Estimates for ideal, clean interfaces

P6$_{3}$mc Ru$_{7}$B$_{3}$ (0001) grown on Im-3m K (111) by ML-predicted r²SCAN+rVV10 => separation work 1.58 J/m^2
Pnma GdScO$_{3}$ (110) grown on R-3 La$_{4}$Ti$_{3}$O$_{12}$ (0001) by ML-predicted r²SCAN+rVV10 => separation work 1.91 J/m^2
P6$_{3}$/mmc Mg (10-11) grown on Pbcn W$_{2}$C (111) by ML-predicted r²SCAN+rVV10 => separation work 3.04 J/m^2
Fm-3m HfN (100) grown on Pm-3m TiRe (100) by ML-predicted r²SCAN+rVV10 => separation work 6.74 J/m^2